formula  space group  method  remark  estimated bandgap energy [eV]
tetragonal Ba5Zn3O  P4/nmm  ML-HSE06 hybrid DFT  -  0.00
trigonal Tm2TeGeSe4  P-3m1  ML-HSE06 hybrid DFT  4f levels left out  0.42
orthorhombic Sb3AsS6  Pmc2_1  ML-HSE06 hybrid DFT  -  1.40
Cs5MgTiHg2Cl15  C2/c  ML-DD-r2SCANH with spin-orbit coupling  -  4.25
La2MgGeC  Cmm2  ML-HSE06 hybrid DFT  -  0.00
monoclinic KCs3U2S6  C2/m  ML-HSE06 hybrid DFT  -  2.35
Ni2SiS4  C2/m  ML-HSE06 hybrid DFT  -  1.33
orthorhombic Cr3Ga3GeTeO14  Cmmm  ML-HSE06 hybrid DFT  -  0.75
monoclinic Ca13TiCu3N11  Cm  ML-GW (G0W0 from r2SCAN)  -  1.59
triclinic C16H30Al2N2O2  P-1  ML-HSE06 hybrid DFT  -  4.06
hexagonal Bi2Si3O9  P6_3/m  ML-HSE06 hybrid DFT  -  5.16
NiMoO4  I41md  ML-HSEsol  -  2.71